These calculated values have been blurred a little, so none is exact.

We consider interstitial O (O_i) diffusion in β-Si3N4 (charge state -2), for which the approximate DFT-HSE06 migration barrier (along [0 0 1]) is 0.29 eV.
Our approximate DFT-r2SCAN estimate of the transition level above valence band (+2/+1) for a nearest-neighbor O_i–Ge_Ga pair in monoclinic Ga2O3 is -0.07 eV.
For reference, the approximate HSE06 with spin–orbit coupling shift of the electron barrier for the S_Si impurity at film site 1 in wide sample 4 of the Si/a-Ti0.50Si0.50 interface (local coordination 2 Ti + 4 Si) is about 0.0 eV.
With approximate DFT-r2SCAN, the energy relative to the main interface site (as an interstitial, in the interior of In0.25Ga0.75N) for Cu as an interstitial at the interface of In0.25Ga0.75N on GaN(0001) (2.85×10¹⁴ per cm²) is -0.1 eV.
